Estimates for ideal, clean interfaces

| Formula | Theory | Work of interfacial separation [J m⁻²] |
|---|---|---|
| cubic TiN(100) covered by orthorhombic ZrSi$_2$(001) | estimated r2SCAN+rVV10 | 1.7 |